# A fitted model's guesses for real and hypothetical materials (not simulated directly)

Crystal; Space group; Theory; Result
GaIn₈Bi₇O₂₄; P1; ML-r²SCAN; ε_elec from r2SCAN 5.3
HfAg₂BaF₈; P2/m; ML-HSE06, on the structure from r2SCAN; ε∞ (HSE06) 2.4